Machine-learning estimates, not calculations

compound	functional	remark	result
PdGe(101)/BaTe(100)	ML-r2SCAN+rVV10	this method failed a lab check: work of separation	ideal work of separation (W_sep) 0.94 J m⁻²
P-6m2 WN(0001) on P-3m1 SrMg2Sb2(0001)	ML-r2SCAN+rVV10	this method failed a lab check: work of separation	ideal work of separation (W_sep) 2.34 J m⁻²
CoSn(0001)/TaNi2(001)	ML-r2SCAN+rVV10	-	ideal work of separation (W_sep) 4.08 J m⁻²
PtCoO2(0001)/GaSb(111)A	ML-r2SCAN+rVV10	this method failed a lab check: work of separation	ideal work of separation (W_sep) 3.6 J m⁻²
TaNi3(100)/Ru(10-10)	ML-r2SCAN+rVV10	-	ideal work of separation (W_sep) 5.56 J m⁻²
MoC(10-11)/Gd2BiO2(001)	ML-r2SCAN+rVV10	-	ideal work of separation (W_sep) 3.04 J m⁻²
Hf(0001)/W2C(111)	ML-r2SCAN+rVV10	this method has passed no lab check, and failed one on pairs that react	separation work 4.46 J m⁻²
HfTe3(001)/Cu2ZnSiTe4(001)	ML-r2SCAN+rVV10	this method failed a lab check: work of separation	ideal work of separation (W_sep) 0.43 J m⁻²